Estimates for ideal, clean interfaces

ML-r2SCAN+rVV10 predicts that Fd-3m MgCu2(110) on Cmcm ZrTe5(010) has a work of separation of 1.25 J/m².
ML-r2SCAN+rVV10 predicts that orthorhombic HfGe2 (021)/cubic ThN (100) has a work of separation of 1.97 J/m².
ML-r2SCAN+rVV10 gives Pnma ZrPtGe(100) on Pnma PtGe(001) a work of separation of 3.34 J/m².
ML-r2SCAN+rVV10 predicts that rhombohedral LiPb (10-11)/cubic Rh (111) has a work of separation of 2.58 J/m².
ML-r2SCAN+rVV10 predicts that Fd-3m Ti2C(111) on P63/mmc Ti2InN(0001) has a work of separation of 5.51 J/m².
ML-r2SCAN+rVV10 predicts that monoclinic Pt5Se4 (001)/cubic LaH2 (110) has a work of separation of 1.77 J/m².
ML-r2SCAN+rVV10 predicts that hexagonal Ta2AlC (0001)/orthorhombic CaAg (010) has a work of separation of 2.24 J/m².
ML-r2SCAN+rVV10 gives hexagonal Nb2GaC (0001)/cubic Cu3VS4 (110) (remark: this method failed a lab check: work of separation) a work of separation of 3.1 J/m².